Within ML-HSE06 hybrid DFT, a (100) slab of tetragonal SrSn₄Te₅ (strontium tin telluride) (space group No. 79) (from the bulk band edges) is found to have a CBM depth below vacuum of 3.42 eV.

orthorhombic YAuSnTe₃ (yttrium gold tin telluride) (space group No. 63) was studied in ML-r2SCAN+rVV10, where its v_l equals 2.95 km s⁻¹.

orthorhombic Rb-Ag-Bi-Y compound Rb₄Ag₂BiY (space group No. 38) was studied in ML-r2SCAN+SOC, where its SOC-induced valence-band spin splitting equals 16.09 meV.

Within ML-r2SCAN and r2SCAN+rVV10, rhombohedral Cs₃Ho₂Br₉ (cesium holmium bromide) (space group No. 167) is found to have a clamped-ion polarisability of 49.1 Å³ per formula unit.

Within ML-r2SCAN meta-GGA, tetragonal Sr-Y-Ag-Ga compound Sr₂YAg₃Ga₄ (space group No. 115) is found to have an interband ε_2 at 0.75 eV of 45.6.

Within ML-r2SCAN meta-GGA, a neutral Y vacancy in Y2W2O9 (space group P-1) (Y-rich) is found to have a defect formation energy (no ionic relaxation) of 16.4 eV.

rhombohedral GeMoN₆Ti₂ (space group No. 166) was studied in ML-r2SCAN meta-GGA, where its magnetization M equals 0.000 μB per atom.

Within ML-r2SCAN+rVV10, non-crystalline Hf–Si–Al–O–N (25.9 at.% Hf, 8.2 at.% Si, 5.1 at.% Al, 30.4 at.% O and 30.4 at.% N) (remark: a learned potential made the glass) is found to have a mean bond length of 2.039 Å.